Estimates for ideal, clean interfaces

When Fdd2 Ba3P4(010) on I41/amd GdVO4(100) is calculated with ML-predicted r2SCAN+rVV10, the work per unit area to separate the interface into two free surfaces is 0.8 J m⁻².

We ran ML-predicted r2SCAN+rVV10 on cubic CsCl (100) with a hexagonal PtSb (10-10) overlayer (remark: this method failed a lab check: work of separation) and found that its work per unit area to separate the interface into two free surfaces is 0.22 J m⁻².